Surrogate-model predictions

Compound & Functional & Remark & Work of separation [J/m²] \\
\hline
Pm-3m Ti3AlN(110) on P4/nmm AgLaOS(102) & ML-r²SCAN+rVV10 & this method failed a lab check: work of separation & 2.98 \\
orthorhombic FeAl$_{3}$Si$_{2}$(110) on top of tetragonal Mo$_{3}$B$_{2}$(110) & ML-r²SCAN+rVV10 & - & 4.41 \\
Cmc21 WP2(021) on Pnma BaSi2O5(100) & ML-r²SCAN+rVV10 & this method failed a lab check: work of separation & 0.48 \\
sodium(110) in contact with Si-ended pentatungsten trisilicide (110) (W5Si3 type) & ML-r²SCAN+rVV10 & this method has passed no lab check, and failed one on pairs that react & 1.29 \\
tetragonal indium bismuthide (001) on top of C15 YPt$_{2}$(100) & ML-r²SCAN+rVV10 & - & 1.92 \\
cubic HfRu(111) on top of bcc niobium(111) & ML-r²SCAN+rVV10 & - & 6.32 \\
cubic TiW(111) [bcc (111)] on top of tetragonal barium titanate (210) & ML-r²SCAN+rVV10 & this method failed a lab check: work of separation & 2.69 \\
P6/mmm YSi2(10-10) on P4132 Ta3Al2C(110) & ML-r²SCAN+rVV10 & - & 3.33 \\